Estimates, from a fitted model

# ML-estimated transverse sound velocity v_T [km/s]; ML-estimated T_m [K]
Fe₄CoPSi₂ = 3.71, 1513
Mo0.73S0.27O2 = 2.43, 840
CuCo₂S₃.₈₁Se₀.₁₉ (Fd3̄m) = 2.91, 1271
Ga₄Ag₂Te₇ = 1.79, 1003
AgSe₂B = 1.79, 929
HgBiMoO (P4/nmm) = 1.40, 963
MgZr₂Tl₂Ir₂ = 2.07, 1528
Ba7N2F8 = 2.10, 1356